These calculated values have been blurred a little, so none is exact

{"formula": "zinc-blende GaAs", "sg": "F-43m", "case": "Zn on Ga's site next to Zn on Ga's site", "xc": "approximate HSE06 hybrid DFT", "association energy ((Zn_Ga–Zn_Ga)′′ formed from Zn_Ga′ + Zn_Ga′, positive = bound) [eV]": -0.36}
{"formula": "monoclinic hafnia", "case": "complex formed by a fluorine atom occupying an oxygen lattice site and a carbon atom occupying an oxygen lattice site (F_O–C_O)", "xc": "approximate HSE06 hybrid DFT", "association energy ((C_O–F_O)^{••••} formed from C_O^{•••} + F_O^{•}, positive = bound) [eV]": -0.48}